ML estimates for known or invented materials (not first-principles results)

Task: estimate the ML-DFT-r2SCAN result for H3Ta8O8N4 in P-3m1.
Answer: formation energy -1.95 eV atom⁻¹

Q: What does ML-DFT-r2SCAN give for RhIn on a c-BN(001) substrate?
A: The interface energy is 4.84 J/m^2.

Q: What does ML-DFT-r2SCAN give for Ir5Ga in Cmmm?
A: The ħω_p is 4.31 eV.

Q: What does ML-DFT-r2SCAN give for the W(Ge) alloy at 600 K?
A: The free energy of grain boundary segregation is -1.51 eV.